Machine-learning estimates, not calculations

Q: What does ML-estimated HSE06 give for a Be atom occupying a B site next to In at a B site in cubic BN?
A: The pair binding energy (Be_B(-1) + In_B(+1) → Be_B–In_B(0)) is 0.91 eV.

Task: estimate the surrogate HSE06 result for S substituting for O beside a Mo atom occupying an In site in bixbyite In2O3.
Answer: binding energy (positive if they attract) (Mo_In(+1) + S_O(0) → Mo_In–S_O(+1)) 0.27 eV

Task: estimate the ML-predicted HSE06 result for S on As's site next to Sb on Ga's site in zinc-blende GaAs.
Answer: defect-pair binding energy for S_As(+1) + Sb_Ga(+2) + e⁻ → S_As–Sb_Ga(+2) -0.23 eV

Q: What does estimated HSE06 give for P on Zr's site next to interstitial Cu in monoclinic ZrO2?
A: The energy lowering upon pairing, P_Zr(-1) + Cu_i(+1) → P_Zr–Cu_i(0) is 1.51 eV.

Q: What does ML-HSE06 give for a nearest-neighbor pair of a Br atom occupying an As site and substitutional B on the Al sublattice in zinc-blende AlAs (F-43m)?
A: The binding energy when E_F lies at mid-gap is 0.16 eV.

Task: estimate the ML-predicted HSE06 result for B on Si's site next to Sn on Si's site in β-Si3N4.
Answer: binding energy (positive if they attract) (B_Si(0) + Sn_Si(0) → B_Si–Sn_Si(0)) 0.32 eV

Task: estimate the ML-estimated HSE06 result for C occupying one O site next to C occupying one O site in A-type La2O3.
Answer: complex binding energy, C_O(-2) + C_O(-2) → C_O–C_O(-4) -0.51 eV

Q: What does ML-predicted HSE06 give for Na on Ga's site next to Ni on Ga's site in monoclinic Ga2O3?
A: The fixed-charge binding energy (q = -3) is -0.66 eV.

Task: estimate the ML-estimated HSE06 result for Fe on Si's site next to W on Zr's site in zircon, ZrSiO4.
Answer: complex binding energy for total charge -2 0.57 eV

Task: estimate the surrogate HSE06 result for a complex of a Be_C substitution and Zn replacing a C atom in 4H-SiC (P63mc).
Answer: stabilization energy of the pair in Be_C(0) + Zn_C(0) → Be_C–Zn_C(0) 2.14 eV

Task: estimate the surrogate HSE06 result for a complex of La occupying one Zn site and Cl substituting for Se at nearest-neighbour separation in zinc-blende ZnSe (F-43m).
Answer: binding energy (positive if they attract) (between neutral defects) 0.2 eV

Task: estimate the ML-estimated HSE06 result for a complex of In substituting for Si and a N atom at an interstitial site in Si-I.
Answer: binding energy for In_Si(-1) + N_i(+1) → In_Si–N_i(0) 1.09 eV

Q: What does ML-predicted HSE06 give for Fe substituting for Si in the first coordination shell of one Sb atom in place of a host Si atom in HfSiO4 (I41/amd)?
A: The binding energy (positive if they attract) (between neutral defects) is 4.09 eV.

Q: What does estimated HSE06 give for a Li atom at an interstitial site beside C in place of one Si atom in α-quartz SiO2 (P3221)?
A: The reaction energy gain for C_Si(+1) + Li_i(+1) → C_Si–Li_i(+2) is -0.51 eV.

Q: What does ML-HSE06 give for F on O's site next to Fe on Hf's site in monoclinic HfO2?
A: The binding energy (positive if they attract) (F_O(+1) + Fe_Hf(+1) → F_O–Fe_Hf(+2)) is -0.17 eV.

Q: What does ML-estimated hybrid DFT (HSE06) give for an interstitial vanadium atom paired with a Re substitutional on W in 2H-tungsten disulphide (P6_3/mmc)?
A: The pairing energy for neutral pair from neutral constituents (positive means attraction) is 0.94 eV.

Q: What does estimated HSE06 give for a nearest-neighbor pair of an extra, interstitial Be atom and substitutional Ga on the Zn sublattice in B4 ZnO?
A: The binding energy associated with Ga_Zn(+1) + Be_i(+2) + 2 e⁻ → Ga_Zn–Be_i(+1) is -0.72 eV.

Q: What does ML-predicted HSE06 give for the Li_In-Ni_i pair in CuAu-I ordered InGaAs2 (P-4m2) (an ordered alloy)?
A: The energy gain upon Li_In(-1) + Ni_i(+1) → Li_In–Ni_i(0) is 1.62 eV.

Task: estimate the ML-estimated HSE06 result for Ag replacing an Al atom paired with Fe in place of one Al atom in 2H-AlN.
Answer: binding energy (positive if they attract) (Ag_Al(0) + Fe_Al(0) → Ag_Al–Fe_Al(0)) 0.37 eV

Task: estimate the estimated HSE06 result for an extra, interstitial lithium atom beside indium on the zirconium site in HfZrO4 (Pc) (an ordered alloy).
Answer: binding energy in the neutral charge state 4.99 eV

Task: estimate the estimated HSE06 result for the first-neighbour pair formed by an interstitial Mn atom and a vacancy left by a missing Al atom in α-Al2O3.
Answer: fixed-charge binding energy (q = 0) 4.67 eV

Q: What does ML-predicted HSE06 give for niobium on the aluminum site beside chlorine at an oxygen site in rhombohedral LaAlO3?
A: The energy lowering upon pairing, Cl_O(+1) + Nb_Al(+2) → Cl_O–Nb_Al(+3) is -0.21 eV.

Task: estimate the ML-HSE06 result for an extra Cu atom between lattice sites paired with Fe substituting for In at nearest-neighbour distance in zinc-blende InP.
Answer: neutral binding energy 1.25 eV

Q: What does ML-estimated HSE06 give for Sr at a Cd site next to a F atom at an interstitial site in zinc-blende CdTe (F-43m)?
A: The binding energy with the Fermi level at the valence band's top is 0.29 eV.